formula & symmetry & theory & electronic permittivity by r2SCAN \\
\hline
Ca$_2$SrC$_3$O$_9$ & C2 & ML-r2SCAN & 2.6 \\